These calculated values have been blurred a little, so none is exact.

The approximate r2SCAN value of the segregation energy from bulk Si₀.₅Ge₀.₅ for interstitial hydrogen at the interface of Si₀.₅Ge₀.₅ grown on (110)-oriented silicon (0.6×10¹⁴ atoms/cm²) (remark: the alloy is an ordered stand-in) is -0.1 eV.
Here the segregation energy from bulk GaAs for Al in place of Ga or In at the interface of In0.5Ga0.5P on GaAs(001) (1.56×10¹⁴ per cm²) is given by approximate HSE06 as -0.12 eV.
If approximate r2SCAN is used for the Ge/Si(111) heterostructure with an interfacial Ge or Si atom replaced by Bi (1.95×10¹⁴ atoms/cm²), the resulting E_seg (from bulk Si) is 0.01 eV.
The approximate HSE06 functional places the segregation energy from bulk Si₀.₇₅Ge₀.₂₅ for S in place of Ge or Si at the interface of Si0.75Ge0.25 on Si(110) (1.19×10¹⁴ per cm²) (remark: the alloy is an ordered stand-in) at 0.07 eV.
The segregation energy from bulk GaAs obtained with approximate r2SCAN for the Sc-on-Al or Sc-on-Ga substitutional defect at the interface of Al₀.₂₅Ga₀.₇₅As on (001) GaAs (0.78×10¹⁴ atoms/cm²) is about -0.14 eV.
When the Ge/Si(111) heterostructure with an interfacial Ge or Si atom replaced by Pb (1.95×10¹⁴ atoms/cm²) is treated with approximate r2SCAN, the E_seg (from bulk Si) is -0.12 eV.
At the approximate r2SCAN level, the E_seg (from bulk Si) for the Ge/Si(111) heterostructure with an interfacial Ge or Si atom replaced by Ga (1.95×10¹⁴ atoms/cm²) is -0.51 eV.
The approximate r2SCAN number for the segregation energy from bulk Si₀.₅Ge₀.₅ of interstitial lithium at the interface of Si₀.₅Ge₀.₅ grown on (110)-oriented silicon (0.6×10¹⁴ atoms/cm²) (remark: the alloy is an ordered stand-in) is about 0.1 eV.
Method: approximate HSE06; property: E_seg (from bulk Ge); structure: substitutional Mg on Ge or Si sites at the Ge/Si₀.₂₅Ge₀.₇₅(001) interface (1.59×10¹⁴ atoms/cm²) (remark: the alloy is an ordered stand-in); value: about 0.04 eV.
The approximate HSE06 functional places the segregation energy from bulk Si₀.₅Ge₀.₅ for an interfacial Zn_Ge or Zn_Si defect in the Si₀.₅Ge₀.₅/Si(111) heterostructure (1.95×10¹⁴ atoms/cm²) (remark: the alloy is an ordered stand-in) at about 0.0 eV.
Using approximate r2SCAN, we find that the segregation energy from bulk GaAs for the copper interstitial at the interface between In₀.₅Ga₀.₅P and the GaAs(001) substrate (1.56×10¹⁴ atoms/cm²) is about -0.22 eV.
The approximate r2SCAN functional places the E_seg (from bulk Ge) for interstitial bromine at the interface of Si₀.₅Ge₀.₅ grown on (001)-oriented germanium (1.55×10¹⁴ atoms/cm²) (remark: the alloy is an ordered stand-in) at about -0.11 eV.
